Estimates, from a fitted model

For each compound: ML-estimated Debye temperature [K]; ML-estimated thermal conductivity [W/(cm K)]; ML-estimated melting temperature [kelvin]; ML-estimated volume per atom [Å³]; ML-estimated formation enthalpy [eV/atom]
SrSe0.99Te0.01O4: 344 0.0251 1306 14.5 -1.93
HoSi3O9: 496 0.0340 1629 13.8 -3.22
SrSiAs2: 252 0.0355 1465 25 -0.73
LiMgNO4: 537 0.0315 885 10.1 -1.61
IRuP: 328 0.064 1337 19.9 -0.39
TaCoNi2: 406 0.406 1674 12.2 -0.30
YRu4As12: 364 0.0347 1514 17.9 -0.47
FeP3: 659 0.177 1472 13.9 -0.41